However they are worded, all statements below give machine-learned estimates of the named method's results, not calculations or measurements. Some random noise has been added.

For the work of adhesion (energy per area to part the interface into relaxed surfaces, leaving the impurity where the energy is lower) for Co-terminated CoSi(111) covered first with hydrogen at a coverage of 0.44 ML and then with Cu3Au(111) (remark: not checked against measurements), the surrogate DFT-r2SCAN value is 1.7 J m⁻².
At the surrogate DFT-r2SCAN level, the segregation energy for fluorine at an interstitial site at the interface of amorphous Ca0.8Ge0.2O1.2 on SiGe(100) (remark: an idealized interface; a learned potential made the glass) is -1.9 eV.
The surrogate DFT-HSE06 number for the binding energy Eb (energy cost of separating the pair) for neutral defects of a zinc vacancy next to gallium-site scandium (V_Zn–Sc_Ga) in indium gallium zinc oxide InGaZnO4 (P2/m, ordered alloy) is 0.2 eV.
Entry for MgF2(110) covered first with 1.3e15 atoms/cm² of silicon and then with NiAl(110) (remark: not checked against measurements): surrogate DFT-r2SCAN relaxed separation energy per unit area = 0.5 J m⁻².
The table lists the surrogate DFT-HSE06 binding energy (positive if they attract) (between neutral defects) for a Se_Si-Sn_Si pair in Si as about 1.1 eV.
Within surrogate DFT-HSE06, the complex binding energy (neutral defects, energy cost of separating the pair) for the Na_Ge–Liᵢ pair in zinc-blende SiGe (ordered alloy structure) comes to about 1.6 eV.
For the Rh(111)/MoN(10-11) stack with sulfur at a coverage of 0.55 ML between the layers (remark: this method has passed no lab check, and failed one on pairs that react), the work of separation (relaxed, with the impurity staying on whichever surface gives the lower energy) at the surrogate r2SCAN+rVV10 level of theory is 2.3 J m⁻².
